Approximate values: calculated results with some random noise added.

System: the CaTi₀.₂₅Zr₀.₇₅O₃/LaIn₀.₂₅Al₀.₇₅O₃ heterojunction grown on LaAl₀.₇₅In₀.₂₅O₃(001); functional: approximate dielectric-dependent hybrid with spin–orbit coupling; valence band offset of CaZr₀.₇₅Ti₀.₂₅O₃ with respect to LaAl₀.₇₅In₀.₂₅O₃: -0.1 eV.
What does approximate HSE06 with spin–orbit coupling give for the valence band offset of Zn₀.₄₃₇₅Cd₀.₅₆₂₅Se with respect to In₀.₅₆₂₅Al₀.₄₃₇₅As₀.₁₂₅P₀.₄₃₇₅Sb₀.₄₃₇₅ of the Cd₀.₅₆₂₅Zn₀.₄₃₇₅Se/In₀.₅₆₂₅Al₀.₄₃₇₅As₀.₁₂₅P₀.₄₃₇₅Sb₀.₄₃₇₅ heterojunction grown on InP(110)? about -1.4 eV.
Note on the InSb₀.₄₃₇₅As₀.₅₆₂₅/indium arsenide heterojunction grown on InP₀.₄₃₇₅Sb₀.₅₆₂₅(001) (remark: a layer has next to no gap): valence band offset of InAs₀.₅₆₂₅Sb₀.₄₃₇₅ with respect to InAs with approximate HSE06 with spin–orbit coupling is 0.0 eV.
Estimated valence band offset of AlSb with respect to In₀.₅Ga₀.₅As₀.₅Sb₀.₅ for the aluminum antimonide/In₀.₅Ga₀.₅As₀.₅Sb₀.₅ heterojunction grown on AlSb(110) (approximate HSE06 with spin–orbit coupling): -0.2 eV.
Q: What is the approximate HSE06 with spin–orbit coupling valence band offset of Al₀.₇₅Ga₀.₂₅As₀.₄₃₇₅P₀.₅₆₂₅ with respect to In₀.₂₅Ga₀.₇₅P for the Al₀.₇₅Ga₀.₂₅As₀.₄₃₇₅P₀.₅₆₂₅/Ga₀.₇₅In₀.₂₅P heterojunction grown on GaAs(110)? A: -0.3 eV.
For the In₀.₅Al₀.₃₇₅Ga₀.₁₂₅P/Ga₀.₀₆₂₅Al₀.₉₃₇₅As heterojunction grown on GaAs(001), the approximate HSE06 with spin–orbit coupling valence band offset of In₀.₅Al₀.₃₇₅Ga₀.₁₂₅P with respect to Al₀.₉₃₇₅Ga₀.₀₆₂₅As is -0.19 eV.
Within the approximate HSE06 with spin–orbit coupling approximation, the valence band offset of Zn₀.₁₂₅Mg₀.₈₇₅S₀.₅Se₀.₅ with respect to GaAs for Zn0.125Mg0.875S0.5Se0.5/GaAs on GaAs(110) takes the value about -1.98 eV.
Result for SrGeO3/NaTaO3 on SrTiO3(001), approximate dielectric-dependent hybrid with spin–orbit coupling level, valence band offset of SrGeO₃ with respect to NaTaO₃: about 0.40 eV.
Modelling AlSb/InAs on InAs(001) with approximate HSE06 with spin–orbit coupling, one finds that the valence band offset of AlSb with respect to InAs is about 0.18 eV.
Question: For the β-Ga₁.₇₅In₀.₂₅O₃/β-Ga₁.₇₅Al₀.₂₅O₃ heterojunction grown on β-Al₀.₂₅Ga₁.₇₅O₃(001) (remark: this method failed a lab check: barrier for holes), what is the valence band offset of β-In₀.₂₅Ga₁.₇₅O₃ with respect to β-Al₀.₂₅Ga₁.₇₅O₃ in approximate dielectric-dependent hybrid with spin–orbit coupling? Answer: 0.05 eV.
Approximate HSE06 with spin–orbit coupling puts the valence band offset of GaSb with respect to In₀.₈₇₅Al₀.₁₂₅As₀.₅Sb₀.₅ for the gallium antimonide/In₀.₈₇₅Al₀.₁₂₅As₀.₅Sb₀.₅ heterojunction grown on GaSb(001) at about 0.27 eV.
Note on the In₀.₃₇₅Al₀.₁₈₇₅Ga₀.₄₃₇₅Sb/Ga₀.₀₆₂₅In₀.₉₃₇₅As heterojunction grown on AlSb(001): valence band offset of In₀.₃₇₅Al₀.₁₈₇₅Ga₀.₄₃₇₅Sb with respect to In₀.₉₃₇₅Ga₀.₀₆₂₅As with approximate HSE06 with spin–orbit coupling is 0.66 eV.
The approximate HSE06 with spin–orbit coupling value of the valence band offset of In₀.₆₈₇₅Ga₀.₃₁₂₅As with respect to AlAs₀.₈₁₂₅Sb₀.₁₈₇₅ for the Ga₀.₃₁₂₅In₀.₆₈₇₅As/AlSb₀.₁₈₇₅As₀.₈₁₂₅ heterojunction grown on InP(001) is 0.34 eV.
System: MgS0.9375Se0.0625/Cd0.1875Mg0.8125S on GaAs(001); functional: approximate HSE06 with spin–orbit coupling; valence band offset of MgS₀.₉₃₇₅Se₀.₀₆₂₅ with respect to Cd₀.₁₈₇₅Mg₀.₈₁₂₅S: -0.05 eV.
